Machine-learning estimates, not calculations

P42/mnm MnF2(100) on Pm-3m ScF3(110) by ML-predicted r2SCAN+rVV10 -> work of separation 0.9 J/m2
P4/mbm Hf3Ge2(110) on P-3m1 SnSe2(0001) by ML-predicted r2SCAN+rVV10 (remark: this method failed a lab check: work of separation) -> work of separation 3.2 J/m2
film of rhombohedral copper gallium oxide (011̄2) on tetragonal barium titanate (100) by ML-predicted r2SCAN+rVV10 -> work of separation 0.9 J/m2
P6/mmm LaGa2(0001) on Pnma TiSi(001) by ML-predicted r2SCAN+rVV10 -> work of separation 2.3 J/m2
film of trigonal palladium ditelluride (0001) on cubic cobalt aluminide (110) by ML-predicted r2SCAN+rVV10 -> work of separation 1.8 J/m2
film of orthorhombic Y₄C₅ (110) on cubic nickel disilicide (111) by ML-predicted r2SCAN+rVV10 -> work of separation 2.2 J/m2
film of cubic HoMg (110) on cubic thulium oxide (110) by ML-predicted r2SCAN+rVV10 (remark: this method failed a lab check: work of separation) -> work of separation 2.7 J/m2
P63/mmc Re(10-11) on P63/mcm Y5Ge3(10-10) by ML-predicted r2SCAN+rVV10 -> work of separation 3.9 J/m2
Fm-3m LaBi(100) on Fm-3m HoAs(100) by ML-predicted r2SCAN+rVV10 -> work of separation 0.8 J/m2
film of rhombohedral antimony (0001) on cubic thorium mononitride (100) by ML-predicted r2SCAN+rVV10 -> work of separation 1.2 J/m2
film of orthorhombic titanium monoboride (001) on orthorhombic AgCd₂GaS₄ (100) by ML-predicted r2SCAN+rVV10 (remark: this method failed a lab check: work of separation) -> work of separation 2.5 J/m2
P63/mmc Be(0001) on R-3m Bi(0001) by ML-predicted r2SCAN+rVV10 -> work of separation 0.7 J/m2